Estimates, from a fitted model

Columns: ML-estimated fundamental band gap [eV]; ML-estimated volume per atom V₀ [Å^3]; ML-estimated highest phonon frequency ω_max [meV]; ML-estimated thermal conductivity k [W/m·K]; ML-estimated enthalpy of formation ΔH_f [eV per atom]
K6Ta3.31Nb0.69S22 is 1.97 25.3 63 1.0 -0.99
RbRhO2 is 1.78 14.78 72 5.4 -1.26
B2Cu2Se5 is 2.39 18.32 86 2.9 -0.25
NbTlSi6N10 is 3.50 12.06 140 7.6 -1.07
Sn2Sb0.99Bi0.01S2I3 is 1.58 32.8 34 0.56 -0.40
In(BrO3)3 is 4.76 15.40 110 1.7 -0.30
InP0.98Sb0.02 is 1.30 25.5 40 28 -0.34
EuLiPTe0.04Se3.96 is 1.95 25.8 56 1.1 -1.11
CsKGeS3 is 3.16 31.2 56 0.8 -1.15
orthorhombic ErFe0.92In0.08O3 (Pnma) is 2.16 11.31 81 4.4 -2.87
BaNiSi4O10 is 4.87 13.87 150 2.4 -2.98
H2O7P2Rb2 is 7.06 14.58 260 1.1 -2.21
HoNiOSe is 1.00 15.79 63 3.5 -2.09
Gd0.05Mg1.07Ga1.89O4 is 5.35 10.33 91 9 -2.60
Ge2CN4 is 3.94 14.23 250 9 -0.03
K2Al3AgSe6 is 2.76 27.3 52 0.72 -1.16
K3Y0.97Ce0.03P2O8 is 7.61 14.76 140 1.9 -2.95
B0.1Ga0.9HO2 is 5.04 9.34 330 3.5 -1.86
BaNb2Cu2Te11 is 0.52 30.0 30 1.0 -0.51
SrAs2 is 0.90 25.9 29 1.2 -0.82
Cu1.95Cd0.11Zn0.99Sn0.96Se4 is 1.03 23.1 29 3.1 -0.49
LiCuB14 is 1.70 7.82 140 23 -0.17
GeLaLiS4 is 3.18 22.4 56 1.4 -1.48
Cs2LiBiCl5.42I0.58 is 3.00 31.9 37 0.32 -1.69